Machine-learning estimates for known or invented materials.

ZnTi2O4 in P-3, (0001) surface by ML-RPBE -> ΔE_H (RPBE) -0.23 eV
Ba4CaYW4N12 in Cmmm, (010) facet by ML-RPBE -> ΔE_H (RPBE) -0.26 eV
Cu3AuBe4 in R3, (0001) facet by ML-RPBE -> ΔE_H (RPBE) -0.25 eV
Y5Cr3Ga3NO3 in R-3m, (01-12) facet by an ML model of the study of adsorption in HSE06+D4 (starting from r2SCAN+rVV10's structures) -> E_ads of CO (HSE06+D4) -1.95 eV
BaNa2SiS4 in P3_121, (10-10) facet by an ML model of the study of adsorption in HSE06+D4 (starting from r2SCAN+rVV10's structures) -> H* adsorption energy ΔE_ads (hybrid DFT, HSE06+D4) 1.23 eV
TaTi4VTe2CS2 in P-6m2, (11-20) facet by an ML model of the study of adsorption in HSE06+D4 (starting from r2SCAN's structures) -> N* adsorption energy ΔE_ads (hybrid DFT, HSE06+D4) -2.06 eV
Ga8Al4GeAs11 in Cmm2, (110) facet by an ML model of the study of adsorption in HSE06+D4 (starting from r2SCAN's structures) -> E_ads of OH (HSE06+D4) -0.85 eV
BeS in F-43m, (110) surface by ML-r2SCAN meta-GGA -> COOH adsorption energy (r2SCAN) 0.23 eV
BaZn5Sn3 in Cmcm, (100) facet by ML-RPBE -> E_ads of CO (RPBE) -0.23 eV
CsPa3O2N4 in P-3m1, (0001) facet by ML-RPBE -> ΔE_N (RPBE) 1.79 eV
TiGeO4 in P-421m, (101) surface by an ML model of the study of adsorption in HSE06+D4 (starting from r2SCAN's structures) -> E_ads of HCOO (HSE06+D4) -0.18 eV
Ag2GeS2Se in Cmc21, (100) surface by an ML model of the study of adsorption in HSE06 (starting from r2SCAN's structures) -> ΔE_ads(CO) at the HSE06 level -0.10 eV
Ge6CoPd in Pm-3, (100) surface by ML-RPBE -> E_ads of CO (RPBE) -0.72 eV
NaMg4CoF12 in P21212, (100) surface by an ML model of the study of adsorption in HSE06 (starting from r2SCAN's structures) -> ΔE_H* (HSE06) -1.37 eV
UAl6Co23Ge2 in P-1, (111) facet by ML-r2SCAN meta-GGA -> oxygen adsorption energy calculated with the r²SCAN functional -1.49 eV
TiMnSi in Pnma, (101) facet by ML-RPBE -> E_ads of NH2 (RPBE) -1.30 eV
CrRh3 in Pm-3m, (111) facet by ML-r2SCAN meta-GGA -> fluorine adsorption energy calculated with the r²SCAN functional -0.76 eV
SrPtSi3 in I4mm, (001) facet by ML-r2SCAN meta-GGA -> CO adsorption energy (r2SCAN) -1.11 eV
UNiGe in Pnma, (201) facet by ML-r2SCAN meta-GGA -> sulfur adsorption energy calculated with the r²SCAN functional -2.70 eV
CeSbO in R-3m, (10-14) facet by ML-RPBE -> ΔE_O (RPBE) -0.29 eV
HfInGe in Pnma, (211) facet by an ML model of the study of adsorption in HSE06+D4 (starting from r2SCAN's structures) -> E_ads of CO (HSE06+D4) -1.82 eV
Sr3Ni7B2 in P6_3/mmc, (0001) facet by ML-r2SCAN meta-GGA -> hydrogen adsorption energy calculated with the r²SCAN functional -0.92 eV
Ca2Sn3O8 in C2/m, (310) facet by ML-r2SCAN meta-GGA -> oxygen adsorption energy calculated with the r²SCAN functional 2.80 eV
La3Au4 in R-3, (01-12) facet by ML-RPBE -> ΔE_H (RPBE) -0.35 eV